# Learned estimates of DFT results for possibly hypothetical materials

At the ML-r2SCAN meta-GGA level, a Be$_{3}$Ni gate electrode on a-HfO$_{2}$ (remark: a learned potential made the glass) shows an unrelaxed W$_{sep}$ of 3.35 J/m². According to ML-r2SCAN meta-GGA, a crystalline ReW gate electrode on a-HfO$_{2}$, with 2 O/nm² at the interface (remark: a learned potential made the glass) has an unrelaxed W$_{sep}$ of 2.84 J/m².